According to ML-HSE06+SOC, Al0.1875Ga0.8125As0.875P0.125/GaAs on Ge(110) (remark: this method failed a lab check) has a ΔE_v (first layer relative to the second layer) of -0.2 eV.
According to ML-r2SCAN, a-La₀.₅₄Y₀.₃₆Sr₀.₁OxNy (N/(N+O) = 0.5) (remark: a learned potential made the glass) has a dielectric constant κ (static) of 25.
At the ML-r2SCAN level, Th₄AgHg(211) surface (space group I422, #97) shows an electron work function of 3.4 eV.
According to ML-r2SCAN, BaHgS₂(011̄2) surface (space group P3₁21, #152) has an ionization energy of 5.4 eV.